junction between Ga0.9375Al0.0625N and Ga0.875In0.125N, pseudomorphic on GaN(0001); ML-HSE06 + SOC (remark: this method failed a lab check); electron barrier from the first layer into the second -0.43 eV
Rh4BiSi3 (Pm); ML-r²SCAN; plasma frequency 3.66 eV
CaMo6S8 (Cm); ML-r²SCAN (remark: without LO-TO splitting); highest zone-center phonon frequency 418 cm⁻¹
NiAs contact to BAs(001); ML-r²SCAN with HSE06 band edges (remark: this method failed a lab check); electron barrier 1.35 eV
amorphous Nb52Ta48 oxide; ML-r²SCAN+rVV10 (remark: a learned potential made the glass); Young's modulus 75 GPa
Sn4N3 (R-3m); ML-r²SCAN; formation energy 0.18 eV per atom
Mg2NiMo8ClO25 (P1); ML-r²SCAN+U+rVV10; bulk modulus 50.6 GPa
Ta2Se/1L WS2 junction; ML-r²SCAN+rVV10; unrelaxed work of separation 0.34 J/m²
LaSi2 on AlSb(001); ML-r²SCAN; interface energy -0.06 J/m²
a-IGTO (Sn:In:Ga = 46:42:12); ML-r²SCAN (remark: a learned potential made the glass); static dielectric constant 15.1
P-4m2 Si3Ge(110) [diamond structure (100)] on I41/a CaMoO4(001); ML-r²SCAN+rVV10 with HSE06 band edges; valence offset (film less substrate) 4.13 eV
Fe8Sb2O15(02-21) slab (R32); ML-r²SCAN+U; surface energy 0.74 J/m²
BaAg3Ge6Sb3S26 (P31m); ML-r²SCAN; formation energy -0.35 eV per atom
Sc2Si2O7(110)–Al3Sc(111) interface; ML-r²SCAN+rVV10 with HSE06 band edges; electron barrier 1.51 eV
AuCu6(10-17) slab (R-3m); ML-RPBE; adsorption energy of S by RPBE -1.09 eV
AgAlSnTe4 (I-4); ML-r²SCAN; formation energy -0.31 eV per atom